At the ML-HSE06 with spin–orbit coupling level, the GaN/In$_{0.125}$Al$_{0.3125}$Ga$_{0.5625}$N heterojunction, coherently strained to (0001)-oriented ZnO (remark: this method failed a lab check) shows a CBO (In$_{0.125}$Al$_{0.3125}$Ga$_{0.5625}$N − GaN) of 0.03 eV. At the ML-r2SCAN meta-GGA level, orthorhombic Al1 C1 Ge1 N1 (Pmn2$_{1}$) shows an estimated band gap E$_{g}$ of 3.01 eV. At the ML-HSE06 hybrid DFT level, orthorhombic Ba1 Pd1 Pu2 S4 (Cmcm) shows an estimated band gap E$_{g}$ of 0.37 eV. According to ML-r²SCAN with HSE06 band edges, As vacancy in Ba2InAs2F (P42/mcm) (in the growth that favours it most) (remark: further charges may be stable) has a formation energy with the Fermi level at midgap of 0.85 eV. According to ML-HSE06 hybrid DFT, BaGa2I8 (C2/m) has an ε$_{inf}$ of 3.85. At the ML-r2SCAN meta-GGA level, Cu2MnSiSe4 (I-42m) (at 300 K) shows a lattice contribution to thermal conductivity in the isotopically pure limit of 4.3 W m⁻¹ K⁻¹. At the ML-r2SCAN meta-GGA level, the tetragonal Ag5 Ca4 Y1 (101) surface (P4/mmm) shows a specific surface energy of 0.80 J/m^2. At the ML-r2SCAN meta-GGA level, orthorhombic Cu3 Ni2 Zr1 (Imm2) shows an incompressibility of 173 GPa. According to ML-r²SCAN+rVV10, the tetragonal Ag2 Cd1 Ge1 S4 (100) surface (I$\bar{4}$) has a valence band maximum below the vacuum level of 6.00 eV. According to ML-r²SCAN+rVV10 with HSE06 band edges, Fm$\bar{3}$m Au (100)/F$\bar{4}$3m GaP (110) (remark: this method failed a lab check) has an electron injection barrier of 1.36 eV. According to ML-r2SCAN meta-GGA, Re$_{3}$Y on top of a-ZrO$_{2}$ (remark: a learned potential made the glass) has an unrelaxed W$_{sep}$ of 3.60 J/m^2. According to ML-r²SCAN with HSE06 band edges, AlN (0001) with a ZrRu overlayer (remark: this method failed a lab check) has an electron injection barrier of 2.52 eV.